Surrogate-model predictions for materials that may not exist (not first-principles results):

When InCaIO6 in P-31c, trigonal is calculated with ML-HSE06, the estimated direct band gap with SOC is 4.37 eV. We ran ML-HSE06 on ThTl2Br6 in P-62m, hexagonal and found that its estimated direct band gap with SOC is 3.90 eV. We ran ML-HSE06 on Cr2Cs3H9 in P6_3/mmc, hexagonal and found that its estimated direct band gap with SOC is 4.56 eV. When Ca6SiSn2I3BrN in P-1, triclinic is calculated with ML-r2SCAN+rVV10, the estimated direct band gap with SOC is 0.49 eV. We ran ML-HSE06 on SrRaGe in Pnma, orthorhombic and found that its estimated direct band gap with SOC is 0.43 eV. We ran ML-HSE06 on Th3Ra3Ba6As10 in P2, monoclinic and found that its estimated direct band gap with SOC is 0.91 eV. We ran ML-r2SCAN+rVV10 on VFr5O5 in C2/m, monoclinic and found that its estimated direct band gap with SOC is 1.73 eV. When Ag3SeS3Br in R3m, rhombohedral is calculated with ML-HSE06, the estimated direct band gap with SOC is 2.21 eV. When HgZnS4Zr4N4 in I-4, tetragonal is calculated with ML-r²SCAN, the estimated direct band gap with SOC is 1.83 eV. When Li3AuSe13 in P2/c is calculated with ML-HSE06, the estimated direct band gap with SOC is 1.17 eV. We ran ML-r²SCAN on Ba3SrSb2O9 in P-3m1 and found that its estimated direct band gap with SOC is 1.89 eV. We ran ML-HSE06 on Li3Na3TeI8 in P-1, triclinic and found that its estimated direct band gap with SOC is 2.42 eV. We ran ML-HSE06 on AuK3Br3Cl2 in I4/mmm, tetragonal and found that its estimated direct band gap with SOC is 1.27 eV. We ran ML-HSE06 on Cu2SeI6 in Cmc2_1, orthorhombic and found that its estimated direct band gap with SOC is 1.58 eV. We ran ML-HSE06 on SbO2H in Pnna, orthorhombic and found that its estimated direct band gap with SOC is 3.90 eV. When SrBa5S6 in C2/m, monoclinic is calculated with ML-HSE06, the estimated direct band gap with SOC is 3.19 eV.